Formula, Space group, Method, Daylight through a 10 nm film [%]
Mg4Ir2Al5, P2/m, ML-DFT-r2SCAN, 21.3
Ti2GaSn, #123, ML-DFT-r2SCAN, 26.8
tau-Ni21B6Sb2, -, ML-DFT-r2SCAN, 27.4
Ba3Mg2Zr, #65, ML-DFT-r2SCAN, 35.2
AuRuRhSn, F-43m, ML-DFT-r2SCAN, 23.6
Ba3Ca5Y2Ga4Sn2, #64, ML-DFT-r2SCAN, 30.4
La2Mg6Bi3, P-62m, ML-DFT-r2SCAN, 23.6
P2Pt9Zn, #123, ML-DFT-r2SCAN, 11.5